ML estimates for possibly hypothetical materials:

When CaCu₂GaGe (space group #129) is calculated with ML-DFT (r2SCAN), the unscreened Drude plasma frequency ħω_p is 5.92 eV.
We ran ML-DFT (r2SCAN) on Rh2Zn2Al7 (space group C2/m) and found that its volume per atom is 15.0 Å³ per atom.
We ran ML-DFT (r2SCAN) on NiZn₂In (space group #63) and found that its volume-specific absorption cross-section σ_abs/V of a small sphere in H₂O (400–700 nm) is 11.4 μm²/μm³.
We ran ML-DFT (r2SCAN) on VFe₂Pd₈ (space group #12) and found that its lowest free-carrier plasma energy is 2.80 eV.
We ran ML-r2SCAN+rVV10 and r2SCAN on MgAl2Se4 (space group I-4) and found that its largest longitudinal open-circuit electric field per unit uniaxial stress is 56 mV m/N.
We ran ML-DD-RSH-CAM on Nb on Te's site in TeO2 (space group P41212) (remark: further charges may be stable) and found that its Ec − ε(+1/0) is 1.64 eV.
We ran ML-DFT (r2SCAN) on MnMo₃Ge₈ (space group #123) and found that its magnetisation μ0M is 0.010 T.
We ran ML-r2SCAN shifted to the HSE06 gap on BaHgO₂ (space group #62) and found that its index of refraction for c-polarized light (589 nm) is 2.23.